Estimated by a model fitted to DFT

[ML-estimated r2SCAN+rVV10] ZrTe₃(10-1) on a MgPd(111) substrate: separation work = 1.77 J/m^2
[ML-estimated r2SCAN+rVV10] Na(100) on a CdBr₂(0001) [4H polytype] substrate (remark: this method failed a lab check: work of separation): separation work = 0.37 J/m^2
[ML-estimated r2SCAN+rVV10] K(110) in contact with GeO₂(0001) (quartz structure) (remark: this method failed a lab check: a work of adhesion's change between two substrates): ideal work of separation (W_sep) = 0.87 J/m^2
[ML-estimated r2SCAN+rVV10] Pca21 ZrO2(100) on Fm-3m ScN(100): separation work = 1.78 J/m^2
[ML-estimated r2SCAN+rVV10] Pm-3m SmRh(110) on Pmn21 AgCd2GaS4(100) (remark: this method failed a lab check: work of separation): separation work = 1.87 J/m^2
[ML-estimated r2SCAN+rVV10] I4/mcm W2B(211) on Fm-3m Th(100): separation work = 3.71 J/m^2
[ML-estimated r2SCAN+rVV10] Cu(001) in contact with MoC(10−10) (tungsten carbide type) (remark: this method has passed no lab check, and failed one on pairs that react): ideal work of separation (W_sep) = 3.77 J/m^2
[ML-estimated r2SCAN+rVV10] Li₂O(111) on a Na₃As(0001) substrate: separation work = 0.39 J/m^2
[ML-estimated r2SCAN+rVV10] Pt(111) in contact with ZrO₂(101) (tetragonal zirconia structure) (remark: this method failed a lab check: a work of adhesion's change between two substrates): ideal work of separation (W_sep) = 1.29 J/m^2
[ML-estimated r2SCAN+rVV10] Co₂FeAl(100) on an InTe(100) substrate: separation work = 2.19 J/m^2
[ML-estimated r2SCAN+rVV10] P63/mmc WSe2(0001) on I4/mmm Sr2TiO4(001): separation work = 0.41 J/m^2
[ML-estimated r2SCAN+rVV10] I4/mmm Y2BiO2(103) on F-43m CuBr(110) (remark: this method failed a lab check: work of separation): separation work = 0.65 J/m^2
[ML-estimated r2SCAN+rVV10] Ta₂Se(001) on a Si(100) substrate (remark: this method failed a lab check: work of separation): separation work = 0.61 J/m^2
[ML-estimated r2SCAN+rVV10] ScRh₃(100) on a ZnGa₂Te₄(100) substrate (remark: this method failed a lab check: work of separation): separation work = 2.58 J/m^2
[ML-estimated r2SCAN+rVV10] tetragonal MoO₂(100) on a trigonal SiO₂(01-11) substrate (remark: this method failed a lab check: work of separation): separation work = 1.38 J/m^2
[ML-estimated r2SCAN+rVV10] YH₂(111) on a Bi₄Se₃(0001) substrate: separation work = 1.43 J/m^2
[ML-estimated r2SCAN+rVV10] Ni₃Se₂(10-11) on a Ca₂Sn(001) substrate (remark: this method failed a lab check: work of separation): separation work = 1.39 J/m^2
[ML-estimated r2SCAN+rVV10] AlF₃(10-11) on a ScPO₄(110) substrate: separation work = 1.38 J/m^2
[ML-estimated r2SCAN+rVV10] WP₂(010) on a Sr(10-11) substrate: separation work = 2.01 J/m^2
[ML-estimated r2SCAN+rVV10] Re(0001) in contact with Sc-ended ScB₂(11−21) (aluminium diboride type) (remark: this method has passed no lab check, and failed one on pairs that react): ideal work of separation (W_sep) = 2.97 J/m^2
[ML-estimated r2SCAN+rVV10] La(111) in contact with WSi₂(101) (molybdenum disilicide type) (remark: this method has passed no lab check, and failed one on pairs that react): ideal work of separation (W_sep) = 3.15 J/m^2
[ML-estimated r2SCAN+rVV10] Ba₂Nb₅O₉(001) on a Ni(110) substrate: separation work = 2.03 J/m^2
[ML-estimated r2SCAN+rVV10] Sn(100) in contact with BN(0001) (layered boron nitride structure) (remark: this method failed its lab check): ideal work of separation (W_sep) = 0.31 J/m^2
[ML-estimated r2SCAN+rVV10] MnAs(10-10) on a ScGe₂(010) substrate: separation work = 1.77 J/m^2